hexagonal BaAg5(10-10)/tetragonal Mo2B(001) stack
functional: ML-r2SCAN+rVV10
contact potential difference Φ(BaAg5) − Φ(Mo2B): -1.10 eV